Estimates, from a fitted model

compound | ML-estimated band gap [eV]
Pd₂KBr₅ | 1.66
Ag₂Te₀.₉Se₀.₁ | 0.21
RbNaZrS3 | 2.46
tetragonal CuGa₀.₈₁In₀.₁₉Se₂ (I4̄2d) | 1.51
Cu₂ZnSnS₀.₁₈Se₃.₈₂ | 1.02
LuSr₂SbO₆ | 4.09
Co2Ni3Se6O18 | 3.73
BaRb2Se11O2 | 2.03
Ti₂GeO₆ | 3.18
In₀.₉₆Ni₀.₀₄TaO₄ | 4.65
Mg₆Sb₂SO₁₂ | 4.56
AgSnRbS3 | 2.19
MgBa₂SO₆ | 5.71
Cs2Sn0.959Te0.041Br6 | 2.76
SrLa₂Ti₂.₉₂Te₀.₀₈O₁₀ | 3.34
Ga₆RbAsSe₁₁ | 2.19
orthorhombic EuZn₀.₂SnHg₀.₈S₄ (Ama2) | 2.13
Sc0.72Al0.28N | 2.07
hexagonal Pr₂.₂Nd₀.₈WO₆F₃ (P6₃/m) | 3.73
CuK₂Br₄ | 1.70
hexagonal CdSe₀.₆Te₀.₄ (P6₃mc) | 1.44
Sr₃As₄S₉ | 2.35
Si₂Se₃ | 2.47
Nd₂ICN₃ | 2.89